Surrogate-model predictions

Calculations on cubic Mo₃Ga(100) covered by tetragonal MnGa(001) with estimated r²SCAN+rVV10 yield an ideal work of separation (W_sep) of 4.3 J/m^2.
Calculations on β-Mn-type Mo₃Al₂C(100) covered by tetragonal NbP(001) with estimated r²SCAN+rVV10 yield an ideal work of separation (W_sep) of 4.37 J/m^2.
Calculations on tetragonal CoSn₂(101) covered by rhombohedral Zr₃O(101̄1) with estimated r²SCAN+rVV10 yield an ideal work of separation (W_sep) of 2.62 J/m^2.
Calculations on tetragonal PbF₄(001) covered by rock-salt HgPo(100) with estimated r²SCAN+rVV10 (remark: this method failed a lab check: work of separation) yield an ideal work of separation (W_sep) of 0.75 J/m^2.
Calculations on monoclinic NbSb₂(001) covered by cubic HfW₂(110) with estimated r²SCAN+rVV10 yield an ideal work of separation (W_sep) of 3.94 J/m^2.
With estimated r²SCAN+rVV10, we obtain for α-BiTaO₄(010) covered by delafossite PtCoO₂(0001) (remark: this method failed a lab check: work of separation) an ideal work of separation (W_sep) of 1.7 J/m^2.
With estimated r²SCAN+rVV10, we obtain for A15 Nb₃Te(111) covered by cubic Ba₃SnO(100) an ideal work of separation (W_sep) of 1.81 J/m^2.
Calculations on trigonal La₂O₃(0001) covered by tetragonal SrWO₄(101) with estimated r²SCAN+rVV10 yield an ideal work of separation (W_sep) of 0.76 J/m^2.
With estimated r²SCAN+rVV10, we obtain for cubic LaSb(100) covered by cubic TaC(100) an ideal work of separation (W_sep) of 1.12 J/m^2.
With estimated r²SCAN+rVV10, we obtain for Pm-3m YAg(100) on Fm-3m Li2S(111) (remark: this method failed a lab check: work of separation) an ideal work of separation (W_sep) of 0.81 J/m^2.
Calculations on the TiSi(110)–Y(0001) interface with estimated r²SCAN+rVV10 (remark: this method has passed no lab check, and failed one on pairs that react) yield a separation work of 2.58 J/m^2.
With estimated r²SCAN+rVV10, we obtain for cubic CaSe(100) covered by orthorhombic SrNbO₃(101) (remark: this method failed a lab check: work of separation) an ideal work of separation (W_sep) of 1.47 J/m^2.
Calculations on the RuSi(110)–Ca(111) interface with estimated r²SCAN+rVV10 (remark: this method has passed no lab check, and failed one on pairs that react) yield a separation work of 2.21 J/m^2.
With estimated r²SCAN+rVV10, we obtain for Fd-3m HfMo2(111) on P-3m1 MgBe2N2(0001) (remark: this method failed a lab check: work of separation) an ideal work of separation (W_sep) of 2.56 J/m^2.
Calculations on cubic GaP(111)A covered by bcc Mo(110) with estimated r²SCAN+rVV10 (remark: this method failed a lab check: work of separation) yield an ideal work of separation (W_sep) of 2.7 J/m^2.
Calculations on tetragonal Zr₃GeO₈(001) covered by tetragonal NiSi₃P₄(100) with estimated r²SCAN+rVV10 yield an ideal work of separation (W_sep) of 0.98 J/m^2.